Surrogate-model predictions

## trigonal Ni₂In₃(0001)/AuCu3-type TmIn₃(111)
ML-estimated r2SCAN+rVV10 results
work of separation: 1.61 J/m2